Compound; Method; Remark; Separation work [J/m²]
Sr₃Ti₂O₇(001) [I4/mmm]/FeSn(0001) [P6/mmm] junction; ML-r2SCAN+rVV10; this method failed a lab check; 1.05
Pr₂O₃(0001) [P3̄m1]/HfZrO₄(101) [P1̄] [baddeleyite (-101)] junction; ML-r2SCAN+rVV10; this method failed a lab check; 2.29
Cu(111) [Fm3̄m]/Rh(111) [Fm3̄m] junction; ML-r2SCAN+rVV10; this method failed a lab check; 4.17
CaF₂(110) [Fm3̄m]/Rb₂Te(111) [Fm3̄m] junction; ML-r2SCAN+rVV10; this method failed a lab check; 0.38
MoC(101̄0) [P6̄m2]/B₆O(0001) [R3̄m] junction; ML-r2SCAN+rVV10; this method failed a lab check; 4.55
MoP(101̄1) [P6̄m2]/TaN(100) [Fm3̄m] junction; ML-r2SCAN+rVV10; this method failed a lab check; 3.22
Fm-3m NaBr(100) on Cmcm InPO4(011); ML-r2SCAN+rVV10; this method failed a lab check; 0.55
Cu₂ZnSnS₄(100) [I4̄]/TbZn(110) [Pm3̄m] junction; ML-r2SCAN+rVV10; this method failed a lab check; 2.56
WN(101̄0) [P6̄m2]/BaTiO₃(100) [Amm2] junction, fit 4; ML-r2SCAN+rVV10; this method failed a lab check; 1.59
Si₂CN₄(100) [Aea2]/AgGaSe₂(101) [I4̄2d] junction; ML-r2SCAN+rVV10; this method failed a lab check; 0.78
MoO₂(001) [P4₂/mnm]/CuAlS₂(110) [I4̄2d] junction; ML-r2SCAN+rVV10; this method failed a lab check; 1.34
R-3c PrAlO3(10-11) on I4/mmm Ba2SnO4(001); ML-r2SCAN+rVV10; this method failed a lab check; 0.88
LiI(100) [Fm3̄m]/V(100) [Im3̄m] junction; ML-r2SCAN+rVV10; this method failed a lab check; 1.00
Ag₃Sn(001) [Pmmn]/GaSe(0001) [P6₃/mmc] junction, fit 2; ML-r2SCAN+rVV10; this method failed a lab check; 0.36
AlN(101̄0) [P6₃mc]/K₂PdCl₄(201) [P4/mmm] junction, fit 2; ML-r2SCAN+rVV10; this method failed a lab check; 0.68
R-3m Y2C(0001) on Pnma Mg2SiO4(100), fit 2; ML-r2SCAN+rVV10; this method failed a lab check; 1.18
Zr(0001) [P6₃/mmc]/LaSF(001) [P4/nmm] junction; ML-r2SCAN+rVV10; this method failed a lab check; 1.97
Im-3m Li(110) on Pnnm FeP2(101); ML-r2SCAN+rVV10; this method failed a lab check; 2.46
BaAg₅(101̄0) [P6/mmm]/BiVO₄(010) [C2/c] junction; ML-r2SCAN+rVV10; this method failed a lab check; 1.22
CaTe(100) [Fm3̄m]/Mg₂Ge(110) [Fm3̄m] junction; ML-r2SCAN+rVV10; this method failed a lab check; 0.61
TaP(001) [I4₁md]/SnS(100) [Pnma] junction; ML-r2SCAN+rVV10; this method failed a lab check; 2.66
CuSe₂(101) [Pnnm]/PdTe(101̄1) [P6₃/mmc] junction, fit 3; ML-r2SCAN+rVV10; this method failed a lab check; 0.86
ZrSi(001) [Cmcm]/ScAlN₂(100) [Pmc2₁] [wurtzite (11-20)] junction; ML-r2SCAN+rVV10; this method failed a lab check; 2.05
GeO₂(110) [P4₂/mnm]/RuAs₂(001) [Pnnm] junction; ML-r2SCAN+rVV10; this method failed a lab check; 1.26